Estimated by a model fitted to DFT

formula; functional; remark; ideal work of separation [J m-2]
Au(001) on BaO-ended BaTiO3(001) (cubic perovskite structure); estimated r2SCAN+rVV10; this method failed a lab check: a work of adhesion's change between two substrates; 0.76
Nb3Te (110) with a TaN (10-10) [P-62m] overlayer; estimated r2SCAN+rVV10; -; 4.74
Fm-3m HfN(100) on R-3m Y2C(0001); estimated r2SCAN+rVV10; -; 1.82
Cmcm YSi(010) on Pnma Ni3B(010); estimated r2SCAN+rVV10; -; 4.15
MnF2 (100) with a Ca2SnO4 (101) overlayer; estimated r2SCAN+rVV10; -; 0.98
Cu2SiS3 (010) with a TiGe2 (111) overlayer; estimated r2SCAN+rVV10; this method failed a lab check: work of separation; 1.05
TaON (111) with a Pd3Te2 (010) overlayer; estimated r2SCAN+rVV10; this method failed a lab check: work of separation; 1.07
CuAu (101)/YB-ended aluminium diboride-type YB2 (11−21) interface; estimated r2SCAN+rVV10; this method has passed no lab check, and failed one on pairs that react; 2.51
CuBSe2 (103) with an AlF3 (0001) overlayer; estimated r2SCAN+rVV10; -; 0.64
Pa-3 CuS2(100) on I4/mmm Sr2TiO4(001); estimated r2SCAN+rVV10; this method failed a lab check: work of separation; 0.57
Pa-3 PdSb2(111) on P63/mmc MoS2(0001); estimated r2SCAN+rVV10; this method failed a lab check: work of separation; 0.77
Fm-3m Pt(110) on Pnma LaYO3(001); estimated r2SCAN+rVV10; this method failed a lab check: work of separation; 2.02